Formula & Symmetry & Functional & Lowest plasmon energy [eV] \\
\hline
Mn$_2$CuAl & P4/mmm & ML-r2SCAN & 16.1 \\
Mn$_4$PdAl & P4/mmm & ML-r2SCAN & 14.7 \\
MgAu$_3$Ga$_2$ & P4/mmm & ML-r2SCAN & 11.6 \\
Zr$_2$CuAl$_2$ & P4/mbm & ML-r2SCAN & 15.5 \\
Ca$_4$Y$_2$Zr$_4$AlZn$_4$Au$_3$ & P4mm & ML-r2SCAN & 12.6 \\
Dy2HfGa8Ir3 & Immm & ML-r2SCAN & 16.1 \\
Sc2Ni12P7 & P-6 & ML-r2SCAN & 20.7 \\
Y2NiPtAl4 & Amm2 & ML-r2SCAN & 15.2 \\
Sc$_3$Ag$_2$Mg$_4$ & C2/m & ML-r2SCAN & 11.5 \\
Ba4CuIn2 & I4/mmm & ML-r2SCAN & 8.2 \\
ScPt$_6$Si$_4$ & P$\bar{6}$m2 & ML-r2SCAN & 20.5 \\
Al$_2$Zn$_2$IrRhAu$_2$ & P4/mmm & ML-r2SCAN & 16.9 \\
CsSnS2 & R-3m & ML-r2SCAN & 0.8 \\
Mg$_5$TiZn$_6$ & Cmmm & ML-r2SCAN & 12.6 \\
BaSr$_2$CaZn$_4$In$_4$ & F$\bar{4}$3m & ML-r2SCAN & 10.6 \\
MgSmPdCo & F-43m & ML-r2SCAN & 12.2 \\
Sc$_2$CoZn$_3$ & P4/mmm & ML-r2SCAN & 13.9 \\
Au4Sn2BiZn & I4/mmm & ML-r2SCAN & 10.3 \\
Zr$_3$TaCo$_3$Ag & Pm$\bar{3}$n & ML-r2SCAN & 15.3 \\
Ba$_3$Sr$_4$Ca$_{15}$Zn$_{18}$Ni$_4$ & I$\bar{4}$m2 & ML-r2SCAN & 9.9 \\
Sc$_4$MgGa$_2$Au & R$\bar{3}$m & ML-r2SCAN & 13.3 \\
P$_2$MgAg$_4$Pt$_3$ & P$\bar{4}$m2 & ML-r2SCAN & 13.8 \\
Ca$_8$Cu$_3$Pt$_2$ & Cmmm & ML-r2SCAN & 9.4 \\
Ca$_3$Mg$_{11}$Sc$_{10}$Pd$_3$Ru & Pmmn & ML-r2SCAN & 11.5 \\
Ca$_4$TiGa$_8$PtRh$_6$ & Cmm2 & ML-r2SCAN & 13.7 \\
Y$_2$Ru$_2$Zn & Immm & ML-r2SCAN & 12.0 \\
CaSc2Pd3 & P4/mmm & ML-r2SCAN & 10.8 \\
CaNi$_2$Si & P6$_3$/mmc & ML-r2SCAN & 13.5 \\
Y2Pd4Ga5 & Fmmm & ML-r2SCAN & 13.3 \\
CaMgIn$_4$Sn$_4$ & P4/mmm & ML-r2SCAN & 12.0 \\
YTa$_5$ & P$\bar{6}$2m & ML-r2SCAN & 19.2 \\
HfIn2SbIr2W4 & P4/mmm & ML-r2SCAN & 18.0 \\